Surrogate-model predictions

crystal & method & remark & result \\
\hline
tetragonal MgGeP2(110) grown on orthorhombic V2MoO8(010) & ML-predicted r²SCAN+rVV10 & - & work of separation per unit area 1.25 J/m2 \\
cubic AlAs(100) grown on cubic CaTe(100) & ML-predicted r²SCAN+rVV10 & - & work of separation per unit area 0.58 J/m2 \\
P42/mnm MnO2(101) on P42/mnm TiO2(101) & ML-predicted r²SCAN+rVV10 & - & work of separation per unit area 3.06 J/m2 \\
orthorhombic Co2Si(100) grown on hexagonal V2GaC(0001) & ML-predicted r²SCAN+rVV10 & - & work of separation per unit area 5.3 J/m2 \\
cubic HoTl(110) grown on triclinic HfZrO4(001) [baddeleyite (001)] & ML-predicted r²SCAN+rVV10 & this method failed a lab check: work of separation & work of separation per unit area 1.86 J/m2 \\
orthorhombic YGe3(010) grown on tetragonal SrGa4(112) & ML-predicted r²SCAN+rVV10 & - & work of separation per unit area 1.62 J/m2 \\
cubic CdF2(111) grown on trigonal La2O3(0001) & ML-predicted r²SCAN+rVV10 & - & work of separation per unit area 1.58 J/m2 \\
P4/mmm MnPd(101) on P4/mmm FePt(101) & ML-predicted r²SCAN+rVV10 & - & work of separation per unit area 3.29 J/m2 \\
Fm-3m Al(100) on Im-3m Nb(110) & ML-predicted r²SCAN+rVV10 & - & work of separation per unit area 4.09 J/m2 \\
rhombohedral RbDyS2(0001) grown on orthorhombic CaSO4(100) & ML-predicted r²SCAN+rVV10 & - & work of separation per unit area 0.26 J/m2 \\
cubic Fe(110) grown on W(111) [Pm-3n] & ML-predicted r²SCAN+rVV10 & - & work of separation per unit area 5.2 J/m2 \\
cubic CaF2(110) grown on cubic Sr3BiN(110) & ML-predicted r²SCAN+rVV10 & - & work of separation per unit area 0.75 J/m2 \\
rhombohedral PtTe(0001) grown on rhombohedral InF3(0001) & ML-predicted r²SCAN+rVV10 & this method failed a lab check: work of separation & work of separation per unit area 0.16 J/m2 \\
Im-3m Na(100) on Ibam Ti6Ge5(010) & ML-predicted r²SCAN+rVV10 & - & work of separation per unit area 1.1 J/m2 \\
Sr(001)/anti-CdI2-structured Ta2C(01−11) & ML-predicted r²SCAN+rVV10 & this method has passed no lab check, and failed one on pairs that react & interface separation energy 1.64 J/m2 \\
Pd(111)/scheelite-structured CaWO4(001) & ML-predicted r²SCAN+rVV10 & this method failed a lab check: a work of adhesion's change between two substrates & interface separation energy 0.7 J/m2 \\
tetragonal W5Si3(100) grown on cubic YSb(100) & ML-predicted r²SCAN+rVV10 & - & work of separation per unit area 1.69 J/m2 \\
cubic AlSb(100) grown on rhombohedral KLaS2(10-14) & ML-predicted r²SCAN+rVV10 & - & work of separation per unit area 0.8 J/m2 \\
cubic SmRh(110) grown on cubic LaMg2(110) & ML-predicted r²SCAN+rVV10 & - & work of separation per unit area 2.3 J/m2 \\
cubic BaNbO3(100) grown on monoclinic ZrTe3(001) & ML-predicted r²SCAN+rVV10 & - & work of separation per unit area 1.38 J/m2 \\
Fm-3m CaSe(100) on P-4m2 AlInAs2(100) [zincblende (110)] & ML-predicted r²SCAN+rVV10 & - & work of separation per unit area 0.36 J/m2 \\
cubic DyH2(110) grown on TiSi2(010) [Cmcm] & ML-predicted r²SCAN+rVV10 & - & work of separation per unit area 2.35 J/m2 \\
Pm-3m YbPd(110) on I4/mcm TiSb2(110) & ML-predicted r²SCAN+rVV10 & - & work of separation per unit area 2.08 J/m2 \\
Cmce Ga(111) on Pm-3m RuAl(110) & ML-predicted r²SCAN+rVV10 & - & work of separation per unit area 3.54 J/m2 \\
tetragonal CoPt(100) grown on hexagonal Cd(10-10) & ML-predicted r²SCAN+rVV10 & - & work of separation per unit area 2.81 J/m2 \\
hexagonal Ti(10-11) grown on tetragonal Zr3Si(100) & ML-predicted r²SCAN+rVV10 & - & work of separation per unit area 3.83 J/m2 \\
cubic FeNi3(100) grown on hexagonal NbN(10-10) & ML-predicted r²SCAN+rVV10 & - & work of separation per unit area 3.5 J/m2 \\
orthorhombic Sr3As4(110) grown on orthorhombic SiSe2(010) & ML-predicted r²SCAN+rVV10 & - & work of separation per unit area 0.39 J/m2 \\
tetragonal Ta4N5(100) grown on tetragonal Nb4O5(101) & ML-predicted r²SCAN+rVV10 & - & work of separation per unit area 2.97 J/m2 \\
cubic Mo(100) grown on tetragonal Na2HgO2(001) & ML-predicted r²SCAN+rVV10 & this method failed a lab check: work of separation & work of separation per unit area 2.82 J/m2 \\
Fddd RuGa2(001) on R-3m Tl2O(0001) & ML-predicted r²SCAN+rVV10 & - & work of separation per unit area 0.91 J/m2 \\
cubic YbHg(110) grown on orthorhombic WTe2(001) & ML-predicted r²SCAN+rVV10 & - & work of separation per unit area 1.12 J/m2 \\